formula; symmetry; system; theory; remark; result
Hf3Th2ZrN8; Fmmm; -; ML-r²SCAN; -; formation energy per atom -1.85 eV atom⁻¹
NbPtSi on AlN(000-1); -; -; ML-r²SCAN; -; specific interfacial energy 2.52 J m-2
amorphous Si57P28Ti15 oxide; -; -; ML-r²SCAN+rVV10; a learned potential made the glass; gravimetric density 2.47 g/cm³
amorphous Al0.38Si0.34Y0.28OxNy (N/(N+O) = 0.36); -; -; ML-HSE06; a learned potential made the glass; estimated electronic band gap taking tail states into account 4.23 eV
Ti3SrRu4O14; R-3m; -; ML-r²SCAN, quasi-harmonic to first order; -; mean linear thermal expansion coefficient at 300 K from r2SCAN 7.8 ppm/K
Ag2GaAlO4; C2/m; (102) surface, from the bulk band edges; ML-HSE06; -; E_vac − E_VBM 6.10 eV
HgZn3Te4; Pmn21; Fe on Zn's site; ML-HSE06; further charges may be stable; (+/0) CTL above the VBM 0.03 eV
KGeSe3; Cc; -; ML-r²SCAN+rVV10; -; modulus of rigidity 8.4 GPa
In0.8125Al0.1875As/GaAs interface, pseudomorphic on InP(001); -; -; ML-HSE06 with spin–orbit coupling; this method failed a lab check; conduction band step from In0.8125Al0.1875As to GaAs 0.12 eV
amorphous Si0.96Sr0.04OxNy (N/(N+O) = 0.42); -; -; ML-r²SCAN+rVV10; a learned potential made the glass; elastic modulus (E) 135 GPa
cubic ZnTe(110) grown on orthorhombic MoO3(100); -; -; ML-r²SCAN+rVV10 with HSE06 band edges; -; valence band step from MoO3 to ZnTe 2.99 eV
Ti2CrSi6; P6222; (0001) surface; ML-PBEsol; -; surface energy γ 2.08 J m-2
cubic ScAs(100)/hexagonal GaN(10-10) Schottky contact; -; -; ML-r²SCAN+rVV10 with HSE06 band edges; this method failed a lab check; Ec − EF at the interface 1.14 eV
ErFeZn2; R3m; -; ML-r²SCAN; -; ωp 3.26 eV
P42/mnm SnO2(100) on Fd-3m C(111); -; -; ML-r²SCAN+rVV10 with HSE06 band edges; -; valence band step from C to SnO2 -1.40 eV
TlCu4S3; P4/mmm; -; ML-r²SCAN+rVV10; -; estimated energy band gap 0.00 eV
SrSc8As6Pd6Se7; C2/m; -; ML-r²SCAN; -; formation energy per atom -1.38 eV atom⁻¹
amorphous Mg0.61Sc0.39O1.195; -; -; ML-r²SCAN+rVV10; a learned potential made the glass; ΔE_form -3.24 eV atom⁻¹
In3VAl2N2 (11-20) surface; P3m1; -; ML-r²SCAN; -; surface energy γ 0.86 J m-2
largely disordered Zn3Ir gate electrode on amorphous HfSiO4, with 4.5 interfacial O atoms per nm²; -; -; ML-r²SCAN; "a learned potential made the glass; this method failed a lab check"; WF_eff 4.98 eV
Li2CuSb (21-30) surface; P63/mmc; -; ML-r²SCAN+rVV10; -; surface energy γ 0.74 J m-2
Sr2CoUO6; P21/c; -; ML-r²SCAN+U; without LO-TO splitting; highest-frequency Γ mode without LO–TO splitting 729 1/cm
Bi2Se3; R-3m; neutral Bi vacancy, Bi-rich; ML-r²SCAN+rVV10; -; defect formation energy 2.79 eV
AlP/HgSe interface, pseudomorphic on Ge(110); -; -; ML-HSE06 with spin–orbit coupling; this method failed a lab check; conduction band step from AlP to HgSe -1.07 eV